Machine-learning estimates, not calculations

rutile SnO2, Cl occupying one O site paired with Al occupying one Sn site at nearest-neighbour distance by estimated HSE06 => stabilization energy of the pair in Al_Sn(0) + Cl_O(+1) → Al_Sn–Cl_O(+1) 0.98 eV
molybdenite (MoS2) in P63/mmc, N at an interstitial site directly beside the B-on-Mo substitution by ML-predicted HSE06 => complex binding energy for total charge -2 1.85 eV
β-Ga2O3 in C2/m, Re substituting for Ga with Cl at a site normally held by O as its nearest neighbour by surrogate HSE06 => binding energy when E_F lies at the conduction band's bottom 0.04 eV
diamond cubic Si in Fd-3m, interstitial manganese beside zirconium in place of one silicon atom by ML-predicted HSE06 => binding energy for Zr_Si(0) + Mn_i(0) → Zr_Si–Mn_i(0) 0.39 eV
monoclinic HfO2, nearest-neighbor pair of interstitial N and a F_i interstitial by ML-predicted HSE06 => fixed-charge binding energy for F_i(0) + N_i(+2) → F_i–N_i(+2) 1.42 eV
In0.5Ga0.5As, with In and Ga in alternate (001) planes (the real alloy is mostly random), P_Ga-Te_As complex by ML-predicted HSE06 => pair binding energy for a Fermi level at the conduction band's bottom 0.5 eV
zinc-blende SiGe, Be_Ge-C_Si pair, an ordered alloy by estimated HSE06 => binding energy (positive if they attract) (Be_Ge(-2) + C_Si(0) → Be_Ge–C_Si(-2)) -0.07 eV
α-Al2O3, Mg_Al-Sn_Al complex by ML-estimated HSE06 => binding energy when E_F lies at mid-gap 0.57 eV
InGaZnO4 in P2/m, single W atom replacing Zn with Mg occupying one Zn site as its nearest neighbour, an ordered alloy by estimated HSE06 => energy released by the reaction Mg_Zn(0) + W_Zn(+2) → Mg_Zn–W_Zn(+2) 0 eV
alpha-SnO in P4/nmm, one B atom in place of a host Sn atom with Mg on the Sn sublattice as its nearest neighbour by ML-estimated HSE06 => complex binding energy with E_F at the valence band's top 0.34 eV
zinc-blende GaAs in F-43m, Ta on Ga's site next to a vacancy of As by ML-predicted HSE06 => binding energy (positive if they attract) (Ta_Ga(0) + v_As(-1) → Ta_Ga–v_As(-1)) 1.12 eV
A-La2O3, one F atom in place of a host O atom and one Ni atom in place of a host La atom side by side by surrogate HSE06 => binding energy associated with F_O(+1) + Ni_La(-3) → F_O–Ni_La(-2) 0.87 eV
bixbyite Y2O3, substitutional nitrogen on the oxygen sublattice beside manganese replacing an yttrium atom by ML-HSE06 => binding energy when E_F lies at the conduction band's bottom -0.33 eV
germanium, Al_Ge-Zn_Ge pair by ML-HSE06 => binding energy of the pair in charge state -2 -0.41 eV
fluorite CaF2, Mo on Ca's site next to interstitial C by ML-HSE06 => energy gain upon Mo_Ca(-2) + C_i(-1) → Mo_Ca–C_i(-3) 1.09 eV
Si2N2O in Cmc21, P on the Si sublattice and a single As atom replacing O side by side by ML-HSE06 => energy released by the reaction As_O(-1) + P_Si(+1) → As_O–P_Si(0) 1.91 eV